# Estimates from a network trained on simulations for real and hypothetical materials (not calculations)

crystal; symmetry; method; compression modulus [GPa]
Ga1 La2 Ni2; No. 71; ML-r²SCAN; 76
Al15Si8GeSb5Se12; Pm; ML-r²SCAN; 33.6
Ga12 P11 Sb1; No. 8; ML-r2SCAN+rVV10; 85
Pb1 S3 Se1 Sr3; No. 221; ML-r2SCAN+rVV10; 53